In0.125Ga0.875As/GaN on GaN(0001) by ML-HSE06 with spin–orbit coupling → predicted second layer's gap 2.81 eV
RuAuSn4 in P4/mmm by ML-r²SCAN → mean sound speed 1.97 km/s